Note: every value here is a machine-learned estimate of the named method's result; none was calculated or measured. Some random noise has been added.

The ML-predicted HSE06 data give the total binding energy (fully separated minus clustered, neutral charge states throughout) for a vacancy whose nearest neighbours include three N and one P in diamond-cubic Ge (Fd-3m) as 6.9 eV.
This section concerns a vacant site bordered by three In and one Se in substitutional positions in diamond cubic Si (Fd3̄m), whose total neutral-cluster binding energy in ML-predicted HSE06 is 7.5 eV.
ML-predicted HSE06 binding energy (positive if bound) for neutral defects for the N_{Ge}-H_{i} associate in zinc blende SiGe (ordered alloy): 2.9 eV.
With the ML-predicted HSE06 functional, the pairing energy for neutral pair from neutral constituents (> 0 is attractive) for the Nb–Cr complex (Nb_Si–Cr_i) in Si-I works out to 1.92 eV.
The table lists the ML-predicted HSE06 binding energy of the added interstitial for an interstitial chlorine atom held at a single Al4V defect in diamond-cubic Ge (Fd-3m) (remark: all defects neutral) as about 5.0 eV.
In the ML-predicted HSE06 description of manganese at the silicon position complexed with a carbon interstitial (Mn_Si–Cᵢ) in zinc-blende GeSi (No. 216, chemically ordered alloy), the association energy (isolated defects minus complex) for neutral defects is 2.29 eV.
Our ML-predicted HSE06 estimate of the pair binding energy for neutral pair from neutral constituents (positive means attraction) for Cu on Ge's site next to Ru on Ge's site in diamond-cubic Ge (Fd-3m) is about 0.2 eV.
Applied to the defect in germanium made by adding one manganese atom in an interstitial position to a single Al4V defect (remark: all defects neutral), ML-predicted HSE06 gives the interstitial trapping energy as 2.5 eV.
Method: ML-predicted HSE06; property: binding energy (positive if they attract) (between neutral defects); structure: a vacancy of Si next to Pd on Si's site in zinc-blende SiGe (F-43m, an ordered alloy); value: about 2.3 eV.
For the binding energy of the added interstitial for one tungsten atom in an interstitial position bound to the SV cluster in diamond cubic Si (Fd-3m) (remark: all defects neutral), the ML-predicted HSE06 value is about 2.1 eV.
